Machine-learning estimates, not calculations

ML-HSE06 gives W on Hf's site next to interstitial vanadium (V, which isn't a vacancy) in HfO2 (Pca21) a pair binding energy (energy released on pairing) for W_Hf^+1 + vanadium_i^+1 → (W_Hf-vanadium_i)^+2 of 0.61 eV.

ML-HSE06 predicts that Mg on Al's site next to P on O's site in alpha-Al2O3 (R-3c) (remark: shallow levels aren't counted) has a (0/−1) defect level above the top of the valence band of 3.35 eV.